Rough figures, taken from calculations and perturbed at random

monoclinic HfO2 (P21/c), C in place of one O atom paired with Lu replacing a Hf atom | approximate HSE06 | binding energy of the pair in charge state +3 1.21 eV